Estimates for ideal, clean interfaces

ML-r2SCAN+rVV10 run on Pm-3m YPt3(110) on Fm-3m Pd(110) finished: work per unit area to separate the interface into two free surfaces = 3.67 J m-2
ML-r2SCAN+rVV10 run on rock salt-type LiF(110) with a Ga(010) overlayer (remark: this method failed a lab check: a work of adhesion's change between two substrates) finished: reversible work per unit area to separate the interface into two free surfaces = 0.37 J m-2
ML-r2SCAN+rVV10 run on P4/nmm InBi(102) on P6/mmm BaAg5(11-21) finished: work per unit area to separate the interface into two free surfaces = 1.35 J m-2
ML-r2SCAN+rVV10 run on cubic LaPb3(100) on top of cubic YSb(100) finished: work per unit area to separate the interface into two free surfaces = 0.98 J m-2
ML-r2SCAN+rVV10 run on NaCl-type HoS(100) on top of cubic NbC(100) finished: work per unit area to separate the interface into two free surfaces = 1.47 J m-2
ML-r2SCAN+rVV10 run on tetragonal MnAl(201) on top of cubic LiCl(100) (remark: this method failed a lab check: work of separation) finished: work per unit area to separate the interface into two free surfaces = 0.36 J m-2
ML-r2SCAN+rVV10 run on lithium metasilicate-type Li2SiO3(100) with a Ce(111) overlayer (remark: this method failed a lab check: a work of adhesion's change between two substrates) finished: reversible work per unit area to separate the interface into two free surfaces = 0.96 J m-2
ML-r2SCAN+rVV10 run on tetragonal Ag2BaGeS4(001) on top of B1 KI(100) finished: work per unit area to separate the interface into two free surfaces = 0.38 J m-2
ML-r2SCAN+rVV10 run on hexagonal MoN(10-10) on top of cubic CoAl(110) finished: work per unit area to separate the interface into two free surfaces = 3.5 J m-2
ML-r2SCAN+rVV10 run on cubic Laves phase YNi2(100) on top of α-GaF3(01-12) (remark: this method failed a lab check: work of separation) finished: work per unit area to separate the interface into two free surfaces = 3.09 J m-2
ML-r2SCAN+rVV10 run on tetragonal MoSi2(001) on top of cubic Ba3SnO(111) finished: work per unit area to separate the interface into two free surfaces = 1.89 J m-2
ML-r2SCAN+rVV10 run on orthorhombic ScAlN2(110) [wurtzite (10-10)] on top of trigonal Li2ZrF6(10-10) finished: work per unit area to separate the interface into two free surfaces = 1.24 J m-2
ML-r2SCAN+rVV10 run on SiO2(100) [I-42d] on top of cubic MgTe2(110) finished: work per unit area to separate the interface into two free surfaces = 2.11 J m-2
ML-r2SCAN+rVV10 run on I4/mmm In(110) on P63/mmc Ru(0001) finished: work per unit area to separate the interface into two free surfaces = 2.87 J m-2
ML-r2SCAN+rVV10 run on R-3m RbSmS2(10-14) on Immm Sr2PdO3(001) finished: work per unit area to separate the interface into two free surfaces = 0.79 J m-2
ML-r2SCAN+rVV10 run on D019 Ti3Al(0001) on top of cubic NaBr(100) (remark: this method failed a lab check: work of separation) finished: work per unit area to separate the interface into two free surfaces = 0.58 J m-2